Calculated results with some random noise added

Calculations on Pt(Si)–Sn(Si) in diamond cubic Si [No. 227] with approximate DFT-HSE06 yield a transition level above valence band (+1/0) of 0.4 eV.
With approximate DFT-HSE06, we obtain for Fe(Ga)–N(O) in beta-Ga2O3 [No. 12] (remark: Fe_Ga–N_O(+2) has rearranged away from the named sites; the host may rearrange around Fe_Ga–N_O(+2)) a transition level above valence band (+2/+1) of 0.91 eV.
With approximate DFT-HSE06, we obtain for Al(Hf)–Ta(Hf) in monoclinic HfO2 a transition level above valence band (0/-1) of 5.21 eV.
Calculations on As on Ga's site next to Be on Ga's site in zinc-blende GaAs [F-43m] with approximate DFT-HSE06 yield a transition level above valence band (+1/0) of 1.11 eV.
Calculations on F on O's site next to a vacancy of Sn in rutile SnO2 [P42/mnm] with approximate DFT-HSE06 (remark: F_O–v_Sn(+2) can rearrange into a lower defect; the host may rearrange around F_O–v_Sn(+2); a lower state of F_O–v_Sn(+2) may be missing; the host may rearrange around F_O–v_Sn(+1); F_O–v_Sn can rearrange into a lower defect) yield a transition level above valence band (+2/+1) of 1.12 eV.
Calculations on F(O)–F(O) in alpha-quartz SiO2 with approximate DFT-HSE06 yield a transition level above valence band (0/-2) of 6.54 eV.
With approximate DFT-HSE06, we obtain for S(C)–Si(C) in 4H-SiC [No. 186] a transition level above valence band (+2/+1) of 2.72 eV.
Calculations on As(Ge) in rutile GeO2 [No. 136] with approximate DFT-HSE06 yield a transition level above valence band (+1/-1) of 3.53 eV.
Calculations on Al(La)–V(La) in hexagonal La2O3 [No. 164] with approximate DFT-HSE06 (remark: the host may rearrange around Al_La–v_La(-1); Al_La–v_La can rearrange into a lower defect) yield a transition level above valence band (-1/-3) of 1.59 eV.
Calculations on W(Hf)–V(Hf) in ZrHfO4 [No. 7] (ordered arrangement of the alloy atoms) with approximate DFT-HSE06 (remark: the host may rearrange around W_Hf–v_Hf(+1); W_Hf–v_Hf can rearrange into a lower defect; a level of W_Hf–v_Hf may be missing) yield a transition level above valence band (+1/-2) of 1.41 eV.